Surrogate-model predictions for possibly hypothetical materials

ML-DFT-r2SCAN run on SrTeO3 (strontium tellurite) (C2/c, #15), neutral O vacancy (VO), O-rich chemical potentials finished: formation energy = 3.0 eV
ML-DFT-r2SCAN run on ZrMoSn (Pnma, #62), neutral Zr vacancy (VZr), Zr-rich chemical potentials finished: formation energy = 2.9 eV